formula, space group, functional, mean sound speed [km/s]
SrAu2Pd4, P42/mnm, ML-r²SCAN, 2.1
La6Al2S, Fm-3m, ML-r²SCAN, 2.2
YMgRh4In2, P4/mmm, ML-r²SCAN, 3.1
Sr2CoRhO6, Pmma, ML-r2SCAN+U, 3.9
Pt2Te3Po, C2/m, ML-r2SCAN+rVV10, 1.7
Y6AsSb5, P6_3mc, ML-r²SCAN, 3.0
CaIr3Ge2, P6/mmm, ML-r²SCAN, 3.1
LaMgRhZn, F-43m, ML-r²SCAN, 1.8
AgSr3B, P4mm, ML-r²SCAN, 2.1
Ca3Rh2Zn, R-3c, ML-r²SCAN, 2.6
Au2ScRhO6, P21/c, ML-r²SCAN, 3.1
SrAs2, P2_1/m, ML-r²SCAN, 2.5
Cr3Ni3Te4S8, P31m, ML-r2SCAN+rVV10, 2.2
Ca2IrP2, Pnnm, ML-r²SCAN, 3.2
Sc2MgAu3Sn4, Pm, ML-r²SCAN, 1.9
BaAs2, Pnma, ML-r²SCAN, 2.3
Au2MnAl, P4/mmm, ML-r²SCAN, 2.0
Y2Zn2InAl, Cm, ML-r²SCAN, 3.4
NbTaMg2, Fm-3m, ML-r²SCAN, 2.6
LaFe6Si4, P-6m2, ML-r²SCAN, 3.8
Y5Cu6SnPd4Au2, P312, ML-r²SCAN, 2.1
MnSiS4, P2/m, ML-r2SCAN+rVV10, 3.3
NiZnS4, P2/m, ML-r2SCAN+rVV10, 3.2
Mg3Se2S, C2, ML-r2SCAN+rVV10, 2.8